Machine-learning estimates for real and hypothetical materials (not first-principles results):

We ran ML-r²SCAN on the (311) surface of SrGd2O4 (Fd-3m) and found that its ionization energy is 3.65 eV.

When the (021) surface of Sr3(SeO4)Cl4 (Pmma) is calculated with ML-r²SCAN, the ionization energy is 7.13 eV.

When KDyMgSe3(010) (Cmcm) is calculated with ML-r2SCAN+rVV10 (remark: 4f levels left out), the ionization energy is 3.96 eV.

When SrSc2NO4(0001) (R-3m) is calculated with ML-r²SCAN, the ionization energy is 2.65 eV.

When Y6BeI12(11-20) (R-3) is calculated with ML-r²SCAN, the ionization energy is 4.09 eV.

When Bi2CdO4(010) (Fddd) is calculated with ML-r²SCAN, the ionization energy is 5.17 eV.

We ran ML-r²SCAN on KCdAs(001) (P4/nmm) and found that its ionization energy is 1.97 eV.

We ran ML-r²SCAN on NiHfTi12O28(10-1) (C2/m) and found that its ionization energy is 7.24 eV.